A fitted model's guesses for real and hypothetical materials (not calculations).

rock salt-structured ZrC(001) covered by CuAu(101); ML-r²SCAN+rVV10 (remark: this method failed a lab check); interface separation energy 2.21 J/m^2
ruthenium diboride-structured OsB₂(110) covered by Sr(001); ML-r²SCAN+rVV10 (remark: this method failed a lab check); interface separation energy 2.36 J/m^2